Predictions of a model fitted to DFT for possibly hypothetical materials (not calculations)

When Sc₇AlSi₈O₂₈ in Fd3̄m, cubic is calculated with ML-r²SCAN, the average electron effective mass is 5.5 m0.

When Pt3Pd on amorphous ZrO2 is calculated with ML-r²SCAN (remark: a learned potential made the glass; this method failed a lab check), the WF_eff is 5.08 eV.

When the F vacancy in RaPbF₆ in R3̄, rhombohedral is calculated with ML-HSE06 (remark: further charges may be stable), the (0/−) charge transition level above the VBM is 4.00 eV.

We ran ML-HSE06 on MgHf2ZrN in P4/mmm and found that its predicted band gap E_g is 0.00 eV.

We ran ML-r2SCAN+rVV10 on the (100) surface of Ba7Y2CdGa7Ni7 in C2 and found that its work function is 2.46 eV.

We ran ML-r²SCAN on amorphous Zr₀.₆₄La₀.₃₆O₁.₃₄₆N₀.₃₁₆ (remark: a learned potential made the glass) and found that its static dielectric constant is 26.1.

We ran ML-r2SCAN+rVV10 with HSE06 band edges on a CaF₂(111)/CaMg₂Sb₂(101̄1) stack and found that its VBO (CaF₂ relative to CaMg₂Sb₂) is -6.54 eV.

When PuCo2Si2 in I4/mmm is calculated with ML-r²SCAN, the orientation-averaged linear expansion coefficient α(300 K) is 9.0 ppm/K.